Neural-network predictions for possibly hypothetical materials (not simulated directly)

Q: What does an ML model of the study of a defect (r2SCAN+rVV10, against HSE06's band edges) give for Ge on Zn's site in Zn4Te3Se (P-43m) (remark: further charges may be stable)?
A: The defect's formation energy in mid-gap, under the growth that favours it is 1.36 eV.